Estimates, from a fitted model

ML-estimated formation enthalpy [eV/atom]:
Cs2LiCdCl5 = -2.00
Ho3Y5O12 = -3.93
silver hexafluorophosphate = -2.41
thulium phosphide = -1.74
Ga2Rh = -0.57
LaB3I12 = -0.51
In0.9Sb0.1 = -0.06
boron selenide = -0.23
Mg11Ir4 = -0.29
CoO3 (space group Im-3) = -0.61
Zr14Si19 = -0.86
Ir0.64Rh0.36 = -0.01
YbGa3 = -0.47
HoTeO3F = -2.69
Ti3Br7 = -1.44
LiFeH2CO5 = -1.57
Os2Bi2O7 = -1.20
Sc12As5 = -1.03
V5Ga3 = -0.26
HfZn = -0.29
LiHCl2 = -1.39
Na2Te3 = -0.62
Ni2Fe2AsH3F18 = -2.17
Ag3InS3 = -0.36